Values estimated by a neural network for real and hypothetical materials (not simulated directly):

ML-r2SCAN on a learned potential's paths predicts that vacancy-mediated phosphorus self-diffusion in CsMg2TaP2Se9 (space group P2/m) (ion charge: 1, path: the easiest) has an activation barrier for hopping of 1.06 eV.
ML-HSE06 on a learned potential's paths predicts that N migration by the vacancy mechanism in Sr3UN4 (space group P2/c) (charge: -3, path: the easiest) has an activation barrier for hopping of 1.45 eV.
ML-r2SCAN on a learned potential's paths gives vacancy-mediated oxygen self-diffusion in Rh3InO6 (space group R-3) (ion charge: -2, path: the easiest) an activation barrier for hopping of 1.62 eV.
ML-r2SCAN on a learned potential's paths gives silicon hopping between interstitial positions in Li2NpMn3Si4S10 (space group P-1) (ion charge: 1, path: the easiest) an activation barrier for hopping of 0.83 eV.
ML-HSE06 on a learned potential's paths predicts that oxygen hopping between interstitial positions in La3ScO6 (space group Ia-3) (ion charge: -2, path: the easiest) has an activation barrier for hopping of 1.05 eV.
ML-r2SCAN on a learned potential's paths predicts that vacancy-mediated boron self-diffusion in FeCo3B2 (space group Fmm2) (path: the easiest) has an activation barrier for hopping of 1.67 eV.
ML-HSE06 on a learned potential's paths gives vacancy-mediated oxygen self-diffusion in BaRa3Zr4O12 (space group I4mm) (ion charge: -2, path: the easiest) an activation barrier for hopping of 0.67 eV.
ML-r2SCAN on a learned potential's paths gives vacancy-mediated oxygen self-diffusion in LaRhGeO (space group P4/nmm) (path: the easiest) an activation barrier for hopping of 1.87 eV.
ML-r2SCAN on a learned potential's paths predicts that vacancy-mediated nitrogen self-diffusion in Zn4SiN4 (space group P2_1/m) (ion charge: -3, path: the easiest) has an activation barrier for hopping of 1.56 eV.
ML-HSE06 on a learned potential's paths gives barium hopping between interstitial positions in Ba3In2O6 (space group I4/mmm) (ion charge: 2, path: the easiest) an activation barrier for hopping of 0.63 eV.
ML-r2SCAN on a learned potential's paths predicts that zinc hopping between interstitial positions in ZnSiN2 (space group Pna2_1) (ion charge: 2, path: the easiest) has an activation barrier for hopping of 0.21 eV.
ML-HSE06 on a learned potential's paths predicts that sulfur hopping between interstitial positions in InS (space group Pnnm) (path: the easiest) has an activation barrier for hopping of 1.00 eV.
ML-HSE06 on a learned potential's paths predicts that aluminum hopping between interstitial positions in InAl3N4 (space group Cm) (ion charge: 3, path: the easiest) has an activation barrier for hopping of 1.22 eV.
ML-HSE06 on a learned potential's paths gives vacancy-mediated calcium self-diffusion in Ca3ZnO4 (space group Cm) (ion charge: 2, path: the easiest) an activation barrier for hopping of 0.79 eV.
ML-r2SCAN on a learned potential's paths gives O migration by the interstitial mechanism in Mo2O5 (space group Cmmm) (path: the easiest) an activation barrier for hopping of 0.99 eV.
ML-r2SCAN on a learned potential's paths gives O migration by the vacancy mechanism in GdYO2 (space group P63/mmc) (charge: -2, path: the easiest) an activation barrier for hopping of 2.11 eV.
ML-r2SCAN on a learned potential's paths predicts that oxygen hopping between interstitial positions in Zr6C3O2 (space group C2/m) (path: the easiest) has an activation barrier for hopping of 2.48 eV.
ML-r2SCAN on a learned potential's paths predicts that vacancy-mediated oxygen self-diffusion in Rh7In4O4 (space group C2/m) (path: the easiest) has an activation barrier for hopping of 1.88 eV.
ML-r2SCAN on a learned potential's paths gives vacancy-mediated radium self-diffusion in Ra8ZrSi7O24 (space group I4mm) (ion charge: 2, path: the easiest) an activation barrier for hopping of 1.92 eV.
ML-r2SCAN on a learned potential's paths predicts that palladium hopping between interstitial positions in ZrPd3 (space group P6_3/mmc) (path: the easiest) has an activation barrier for hopping of 0.45 eV.
ML-r2SCAN on a learned potential's paths predicts that vacancy-mediated strontium self-diffusion in BaSrSi4O4N4 (space group P1) (ion charge: 2, path: the easiest) has an activation barrier for hopping of 2.22 eV.
ML-r2SCAN+rVV10 on a learned potential's paths predicts that Al migration by the interstitial mechanism in AlSb (space group F-43m) (charge: 3, path: the easiest) has an activation barrier for hopping of 0.78 eV.
ML-r2SCAN+rVV10 on a learned potential's paths predicts that O migration by the vacancy mechanism in In2Sn2O5 (space group P-4m2) (path: the easiest) has an activation barrier for hopping of 0.64 eV.
ML-r2SCAN on a learned potential's paths predicts that vacancy-mediated nickel self-diffusion in CaNbNi10 (space group Pmmm) (path: the easiest) has an activation barrier for hopping of 1.14 eV.